crystal, space group, functional, result
NpCu2Sr2S5, C2/m, ML-r²SCAN + spin-orbit coupling, energy separation of the spin-split conduction bands 0 meV
TiTcTe, F-43m, ML-r²SCAN+rVV10, volume per atom 19 Å³/atom
CaIrBHg, P4/nmm, ML-DFT-r2SCAN, Im ε_inter at ħω = 0.75 eV 27
ScZn2CuSe4, I-42m, ML-r²SCAN+rVV10, energy spacing of the two uppermost valence bands 0.00 eV
SnRu2Sc, Fm-3m, ML-DFT-r2SCAN, ρλ 10 ×10⁻¹⁶ Ω m²
Ir4CoIn6Th6La, Immm, ML-DFT-r2SCAN, C13 78 GPa
YSBr, Pnma, ML-r²SCAN+rVV10 and r²SCAN, average LO phonon energy 31 meV
Li2CuMnCl6, I4/mmm, ML-DFT-r2SCAN, ferromagnetic stabilization energy relative to the lowest competing magnetic order -5 meV per magnetic atom